Learned estimates of DFT results for possibly hypothetical materials

crystal	symmetry	theory	result
Co8 O1	P-3m1	ML-r2SCAN, quasi-harmonic to first order	mean linear thermal expansion coefficient at 300 K from r2SCAN 11.3 ppm/°C
Ag9 La1 Zn3	C2/m	ML-r2SCAN+rVV10, quasi-harmonic to first order	mean linear thermal expansion coefficient at 300 K from r2SCAN 18.1 ppm/°C
Cl3 I1 La4 O4	P4mm	ML-r²SCAN	average linear thermal expansion coefficient at 300 K 15.4 ppm/°C
Au1 Co7 Ge16	Fm-3m	ML-r²SCAN	average linear thermal expansion coefficient at 300 K 12.6 ppm/°C
C2 Ti1 V2	P63/mmc	ML-r2SCAN, quasi-harmonic to first order	mean linear thermal expansion coefficient at 300 K from r2SCAN 5.4 ppm/°C
Mn1 Si2 Ti1	P21	ML-r2SCAN, quasi-harmonic to first order	mean linear thermal expansion coefficient at 300 K from r2SCAN 9.4 ppm/°C
Ga2 O12 Sc1 Y3	P2/m	ML-r²SCAN	average linear thermal expansion coefficient at 300 K 5.8 ppm/°C
F15 Mn1 Sr6 Tl9	P3m1	ML-r2SCAN, quasi-harmonic to first order	mean linear thermal expansion coefficient at 300 K from r2SCAN 22.2 ppm/°C
bismuth orthoborate	R3c	ML-r²SCAN	average linear thermal expansion coefficient at 300 K 8.9 ppm/°C
samarium	Fm-3m	ML-r2SCAN, quasi-harmonic to first order	mean linear thermal expansion coefficient at 300 K from r2SCAN 8.9 ppm/°C
Cu1 H6 Ir1 Na2	P-3m1	ML-r²SCAN	average linear thermal expansion coefficient at 300 K 27.2 ppm/°C
cadmium thiogallate	C2/m	ML-r²SCAN	average linear thermal expansion coefficient at 300 K 12.3 ppm/°C